Machine-learning estimates, not calculations

Q: What does ML-estimated r²SCAN+rVV10 give for rock-salt terbium arsenide (100)/monoclinic bismuth diselenide (100) (remark: this method failed a lab check: work of separation)?
A: The ideal work of separation is 0.91 J/m2.

Q: What does ML-estimated r²SCAN+rVV10 give for cubic iron(II,III) oxide (100)/cubic sodium selenide (111) (remark: this method failed a lab check: work of separation)?
A: The ideal work of separation is 0.84 J/m2.